Estimated by a model fitted to DFT

We ran ML-predicted r2SCAN+rVV10 on the Zn(0001)/Nb2C(01−11) (anti-CdI2 type) interface (remark: this method has passed no lab check, and failed one on pairs that react) and found that its interfacial cleavage energy is 2.62 J/m2.